Estimates, from a fitted model

For each compound: ML-estimated Debye temperature Θ_D [kelvin]; ML-estimated compression modulus [GPa]; ML-estimated volume per atom [Å^3]; ML-estimated hardness [gigapascals]; ML-estimated highest phonon frequency [cm^-1]
Co6TaTi (P-6m2): 442 221 11.9 7.3 280
Cu3VS3.85Se0.15: 304 48.2 19.5 3.24 450
CaIr9Si2: 285 279 14.9 11.3 390
CaCe2Se4: 236 59 27 2.52 220
bismuth monoxide: 191 72 18.0 2.12 390
Ge3Rb2: 183 21.3 32 1.91 270
Co2STi4: 394 163 14.2 8.7 420
K0.9Cs0.1IF2: 166 18.0 23 0.80 400
Al2Pd4SrTc2: 259 135 16.8 5.9 320
Rh0.98Pt0.02: 481 269 13.8 1.00 240
BiPtS: 201 102 21 3.39 290
AgPdSe (P2_13): 182 93 18.1 1.06 210
Ba(AgP)2: 238 56 22 2.83 320
BaBi2: 142 36.5 37 1.24 110
Fe17Se15: 208 34.7 18.4 1.92 270
Ga12Ir4Sr (Im-3): 264 116 17.6 6.0 270